Machine-learning estimates, not calculations

- wurtzite GaN in P63mc, interstitial F next to interstitial Ni: ML-HSE E_bind for neutral defects (positive if bound) 2.12 eV
- 4H-CSi, Sc-for-C substitution complexed with a vanadium-for-C substitution: ML-predicted HSE E_bind for EF at midgap (positive if bound) 1.03 eV
- alpha-quartz O₂Si in P3₂21, P-for-O substitution complexed with a Zn-for-Si substitution (P(O)–Zn(Si)): estimated HSE E_bind for P(O)[+2] + Zn(Si)[0] -> (P(O)–Zn(Si))[+2] (positive if bound) 6.9 eV
- anatase (O₂Ti), Al-for-Ti substitution complexed with a Si-for-Ti substitution (Al(Ti)–Si(Ti)): ML-predicted HSE E_bind for Al(Ti)[−1] + Si(Ti)[0] -> (Al(Ti)–Si(Ti))[−1] (positive if bound) 0.19 eV
- rutile SnO2 in P42/mnm, vacancy of Sn next to interstitial Ni: ML-HSE E_bind for EF at the VBM (positive if bound) 2.57 eV
- monoclinic HfO₄Zr in Pc, Ca-for-Zr substitution complexed with a Ta-for-Hf substitution (Ca(Zr)–Ta(Hf)), ordered alloy phase: surrogate HSE E_bind for neutral defects (positive if bound) 3.59 eV
- monoclinic GaInO₄Zn in P2/m, P-for-In substitution complexed with a Ti-for-Zn substitution (P(In)–Ti(Zn)), ordered alloy phase: ML-estimated HSE E_bind for P(In)[0] + Ti(Zn)[+2] -> (P(In)–Ti(Zn))[+2] (positive if bound) 0.33 eV
- monoclinic HfO₂ in P2₁/c, Y-for-Hf substitution complexed with a Na interstitial (Y(Hf)–Naᵢ): ML-HSE E_bind for Y(Hf)[−1] + Naᵢ[0] -> (Y(Hf)–Naᵢ)[−1] (positive if bound) 0.18 eV
- tetragonal GeO₂, B-for-Ge substitution complexed with a Mg-for-Ge substitution (B(Ge)–Mg(Ge)): surrogate HSE E_bind for B(Ge)[−1] + Mg(Ge)[−2] -> (B(Ge)–Mg(Ge))[−3] (positive if bound) -0.5 eV
- AsGa, Al-for-Ga substitution complexed with a Be-for-Ga substitution (Al(Ga)–Be(Ga)): ML-HSE E_bind for Al(Ga)[0] + Be(Ga)[−1] -> (Al(Ga)–Be(Ga))[−1] (positive if bound) -0.02 eV
- hexagonal La₂O₃ in P3̄m1, C-for-La substitution complexed with a Na interstitial (C(La)–Naᵢ): estimated HSE E_bind for EF at the CBM (positive if bound) 1.66 eV
- MgO in Fm-3m, interstitial Cl next to interstitial Fe: surrogate HSE E_bind for EF at the CBM (positive if bound) 0.52 eV
- β-Ga2O3 in C2/m, Mo on Ga's site next to a vacancy of Ga: ML-HSE E_bind for neutral defects (positive if bound) 4.72 eV
- cubic BN, Na-for-B substitution complexed with a vanadium interstitial: ML-HSE E_bind for Na(B)[−1] + vanadiumᵢ[+2] -> (Na(B)–vanadiumᵢ)[+1] (positive if bound) 3.78 eV
- cubic CeO₂, Na-for-Ce substitution complexed with a Be interstitial (Na(Ce)–Beᵢ): ML-predicted HSE E_bind for neutral defects (positive if bound) 5.47 eV
- cubic diamond (C), substitutional As dopant complexed with a Ni interstitial (As(C)–Niᵢ): ML-HSE E_bind for As(C)[+1] + Niᵢ[−1] -> (As(C)–Niᵢ)[0] (positive if bound) 2.19 eV
- GaSb, Be-for-Ga substitution complexed with a N interstitial (Be(Ga)–Nᵢ): ML-HSE E_bind for Be(Ga)[−1] + Nᵢ[−1] -> (Be(Ga)–Nᵢ)[−2] (positive if bound) 0.01 eV
- zircon-type O₄SiZr, Cu-for-Zr substitution complexed with a W-for-Si substitution (Cu(Zr)–W(Si)): surrogate HSE E_bind for Cu(Zr)[−3] + W(Si)[0] -> (Cu(Zr)–W(Si))[−3] (positive if bound) 0.67 eV
- alpha-Al₂O₃, Be interstitial complexed with a N interstitial (Beᵢ–Nᵢ): ML-HSE E_bind for neutral defects (positive if bound) 3.36 eV
- cubic Sc2O3 in Ia-3, Nb on Sc's site next to interstitial Mn: surrogate HSE E_bind for Nb(Sc)[+2] + Mnᵢ[+4] -> (Nb(Sc)–Mnᵢ)[+6] (positive if bound) -1.68 eV
- wurtzite BeO in P63mc, W on Be's site next to interstitial F: ML-HSE E_bind for W(Be)[+2] + Fᵢ[−1] -> (W(Be)–Fᵢ)[+1] (positive if bound) 2.35 eV
- wurtzite AlN in P63mc, P on Al's site next to Ti on Al's site: estimated HSE E_bind for P(Al)[+2] + Ti(Al)[+1] -> (P(Al)–Ti(Al))[+3] (positive if bound) -1 eV
- CdTe, Hf-for-Cd substitution complexed with a C interstitial (Hf(Cd)–Cᵢ): ML-HSE E_bind for Hf(Cd)[0] + Cᵢ[0] -> (Hf(Cd)–Cᵢ)[0] (positive if bound) 0.65 eV
- diamond cubic Si in Fd-3m, interstitial N next to interstitial Na: surrogate HSE E_bind for Nᵢ[+1] + Naᵢ[+1] -> (Nᵢ–Naᵢ)[+2] (positive if bound) 0.16 eV
- sinoite (N₂OSi₂), F-for-O substitution complexed with a Mo-for-Si substitution (F(O)–Mo(Si)): surrogate HSE E_bind for EF at the VBM (positive if bound) -1.18 eV
- OZn, Ca-for-Zn substitution complexed with an In-for-Zn substitution (Ca(Zn)–In(Zn)): ML-estimated HSE E_bind for neutral defects (positive if bound) 0.01 eV
- 2H-MoS₂, Re-for-Mo substitution complexed with a Re-for-Mo substitution (Re(Mo)–Re(Mo)): ML-predicted HSE E_bind for neutral defects (positive if bound) 0.26 eV
- zinc-blende ZnSe in F-43m, interstitial Cr next to interstitial Mn: ML-predicted HSE E_bind for EF at midgap (positive if bound) 0.31 eV
- β-N₄Si₃, La-for-Si substitution complexed with an O interstitial (La(Si)–Oᵢ): ML-estimated HSE E_bind for EF at the CBM (positive if bound) -3.03 eV